These calculated values have been blurred a little, so none is exact

c-In₂O₃, Mo substitutional on In (Mo_In)
functional: approximate HSE06
(2+/+) double donor level below the conduction band: 0.01 eV

α-Al2O3 (space group R-3c), Ga on Al's site next to Zr on Al's site
functional: approximate HSE06
remark: some electrons of Ga_Al–Zr_Al(-2) may be the host's own
(−/2−) double acceptor level above the valence band: 7.49 eV

polar orthorhombic HfO₂ (space group Pca2₁, No. 29), O vacancy defect neighboring a N substitutional on O (Vac_O–N_O)
functional: approximate HSE06
remark: a level of N_O–v_O may be missing
(3+/+) transition level above the valence band: 1.71 eV

wurtzite ZnO (space group P63mc), N on O's site next to a vacancy of O
functional: approximate HSE06
binding energy Eb (N_O (q = -1) + Vac_O (q = 0) → (N_O-Vac_O) (q = -1), energy released on pairing): 0.36 eV

wurtzite GaN (space group P63mc), As on N's site next to Zn on Ga's site
functional: approximate HSE06
remark: As_N–Zn_Ga can rearrange into a lower defect
binding energy Eb (Fermi level at the conduction band minimum, energy released on pairing): -0.13 eV

SnO (space group P4/nmm), Br migration by the interstitial mechanism, tetragonal, charge +1
functional: approximate r2SCAN
2D migration barrier in the (0 0 1) plane: 0.55 eV

monoclinic ZrO₂, Sc substitutional on Zr neighboring a F substitutional on O (Sc_Zr–F_O)
functional: approximate HSE06
binding energy Eb (neutral pair from neutral constituents, energy released on pairing): 5.12 eV

tetragonal SrTiO₃ (space group I4/mcm, No. 140), diffusion of interstitial Br, singly negative
functional: approximate r2SCAN
remark: r2SCAN's barrier changed by +0.34 eV from the smaller supercell to the larger, so it may not be converged in the cell's size
migration barrier for 3D percolation: 2.07 eV

4H-SiC (space group P63mc), Ti on Si's site next to interstitial H
functional: approximate HSE06
binding energy Eb (Ti_Si (q = 0) + Hᵢ (q = +1) → (Ti_Si-Hᵢ) (q = +1), energy released on pairing): 0.87 eV

C54 TiSi₂ (space group Fddd, No. 70), vacancy-assisted diffusion of substitutional Ge on Si sites
functional: approximate r2SCAN
Em along [3 1̄ 0]: 0.34 eV

zinc-blende AlAs (space group F-43m), Te on As's site next to a vacancy of As
functional: approximate HSE06
remark: Te_As–v_As can rearrange into a lower defect
binding energy Eb (Te_As (q = +1) + Vac_As (q = +1) → (Te_As-Vac_As) (q = +2), energy released on pairing): -0.27 eV

α-quartz SiO₂ (space group P3₂21, No. 154), N substitutional on O neighboring a Hf substitutional on Si (N_O–Hf_Si)
functional: approximate HSE06
(0/−) acceptor level above the valence band: 3.69 eV